Estimates for ideal, clean interfaces

{"formula": "Ba (110) on a ZrO₂ (101) (tetragonal zirconia structure) substrate", "xc": "ML-predicted r2SCAN+rVV10", "remark": "this method failed a lab check: a work of adhesion's change between two substrates", "work of separation [J m⁻²]": 1}
{"formula": "Ir (111) on a C (110) (diamond structure) substrate", "xc": "ML-predicted r2SCAN+rVV10", "remark": "this method failed its lab check", "work of separation [J m⁻²]": 4.7}
{"formula": "TbHg (110) [Pm-3m]/Cu (100) [Fm-3m] interface", "xc": "ML-predicted r2SCAN+rVV10", "work of separation [J m⁻²]": 2.7}
{"formula": "NbB (111) [Cmcm]/Sn (101) [I4₁/amd] interface", "xc": "ML-predicted r2SCAN+rVV10", "work of separation [J m⁻²]": 2.4}
{"formula": "P63/mmc Ru(10-10) on I4/mcm Mo5Ge3(110)", "xc": "ML-predicted r2SCAN+rVV10", "work of separation [J m⁻²]": 4.8}
{"formula": "Ba₃V₂O₈ (01-12) [R-3m]/InSb (110) [F-43m] interface", "xc": "ML-predicted r2SCAN+rVV10", "work of separation [J m⁻²]": 0.3}
{"formula": "Pd₂Si (11-21) [P-62m]/Au (111) [Fm-3m] interface", "xc": "ML-predicted r2SCAN+rVV10", "work of separation [J m⁻²]": 2.5}
{"formula": "InGaO₃ (0001) [P6₃/mmc]/WSe₂ (0001) [P6₃/mmc] interface", "xc": "ML-predicted r2SCAN+rVV10", "work of separation [J m⁻²]": 0.2}